Machine-learning estimates, not calculations

When Sn on Al's site next to Zr on Al's site in wurtzite AlN [P63mc] is calculated with surrogate HSE06, the complex binding energy for neutral defects (positive means attraction) is 1.44 eV.
We ran estimated HSE06 on P incorporated on the O sublattice paired with N incorporated on the O sublattice in beta-gallium oxide [C2/m, no. 12] and found that its complex binding energy for N<sub>O</sub><sup>•</sup> + P<sub>O</sub><sup>•••</sup> -> (N<sub>O</sub>–P<sub>O</sub>)<sup>••••</sup> (positive means attraction) is 2.45 eV.